Neural-network predictions for materials that may not exist

Task: estimate the ML-r²SCAN result for ordered Sr0.2Ca0.8Zn (P4/mmm).
Answer: modulus of rigidity 23 GPa

Q: What does ML-r²SCAN give for Co2In5Zr4 (P2/m)?
A: The predicted bandgap energy is 0.0 eV.

Q: What does ML-r2SCAN with HSE06 band edges give for Mg at the Sc position in scandium nitride (Fm-3m) (remark: further charges may be stable)?
A: The transition level ε(0/−) measured from the VBM is 0.0 eV.

Q: What does ML-HSE06 on a learned potential's paths give for Cd migration by the vacancy mechanism in CdGa4As4S (R3m) (charge: 2, path: the easiest)?
A: The migration energy barrier is 0.9 eV.